ML-r2SCAN predicts that Al3FeCa3Ge2 in P-62m, #189 has a predicted band gap of 0.00 eV.